Calculated results with some random noise added

Task: estimate the approximate HSE06 result for the C_As-Cu_Ga complex in zinc-blende GaAs [F-43m].
Answer: energy of the -2/-3 transition above the valence band top 1.36 eV

Q: What does approximate HSE06 give for a nearest-neighbor pair of interstitial cobalt and gallium replacing a silicon atom in c-Si?
A: The binding energy (Fermi level at the valence band's top) is 0.65 eV.